Machine-learning estimates, not calculations

| Formula | Method | Work of separation [J/m²] |
|---|---|---|
| Nb5N6(0001)/ZrRu(111) interface | ML-estimated r2SCAN+rVV10 | 3.4 |